Note: every value here is a machine-learned estimate of the named method's result; none was calculated or measured. Some random noise has been added.

In this work, the bulk-to-interface transfer energy (dopant energy at the best interface site minus that in the semiconductor) for one Mn atom in an interstitial position at the interface that Si(110) forms with WNi4 (relaxed from COD 1523560) (remark: an idealized interface) at the ML-estimated r2SCAN level is -1.55 eV.
According to ML-estimated r2SCAN, the interface segregation energy (lowest-energy interface site minus semiconductor bulk site) for an interstitial Co atom placed at the HfRh3-on-Si(110) interface (remark: an idealized interface) equals about -2.4 eV.
Applied to one Sb atom in place of a host Si atom at the Rh2Si/Si(111) interface (remark: an idealized interface), ML-estimated r2SCAN gives the segregation energy (energy change on moving the dopant from inside the semiconductor to its most stable interface site) as -0.8 eV.
The ML-estimated r2SCAN prediction for the segregation energy (minimum dopant energy over interface sites minus its energy within the semiconductor) of an interface between Hf2Si and SiGe(001) containing a single B atom replacing Si (remark: an idealized interface) is about -0.9 eV.
For reference, the ML-estimated r2SCAN best-site segregation energy (interface minus semiconductor interior) for B at a site normally held by Ge located at the Ge(110)/ZrGe2 (C49) boundary (remark: an idealized interface) is about 0.5 eV.
Question: For the Nb3Au2 (relaxed from COD 1510447)/Ge(111) interface with one N atom in an interstitial position (remark: an idealized interface), what is the segregation energy per atom (most stable interface position minus a position inside the semiconductor) in ML-estimated r2SCAN? Answer: -4.6 eV.
System: amorphous Nb2O5 on Si(001) with an extra Cu atom between lattice sites at the interface (remark: an idealized interface; a learned potential made the glass); functional: ML-estimated r2SCAN; dopant segregation energy (best interface site relative to the semiconductor interior, negative if the interface is preferred): -1.5 eV.
At the ML-estimated r2SCAN level, the segregation energy (negative when the best interface site is more stable than a site inside the semiconductor) for interstitial Ru at the junction of PtSi (MnP type) and SiGe(110) (remark: an idealized interface) is about -1.6 eV.
Turning to one Cl atom in an interstitial position at the interface between amorphous Ti0.8B0.2O1.63N0.18 and SiGe(001) (remark: an idealized interface; a learned potential made the glass), the ML-estimated r2SCAN bulk-to-interface transfer energy (dopant energy at the best interface site minus that in the semiconductor) amounts to -3.79 eV.
At the ML-estimated r2SCAN level, the segregation energy per atom (most stable interface position minus a position inside the semiconductor) for interstitial Nb at the interface between Ga and SiGe(001) (remark: an idealized interface) is about -1.42 eV.
If ML-estimated r2SCAN is used for one Mg atom in place of a host Si atom placed at the HfSn (relaxed from COD 2310242)-on-SiGe(110) interface (remark: an idealized interface), the resulting segregation energy is -2.28 eV.
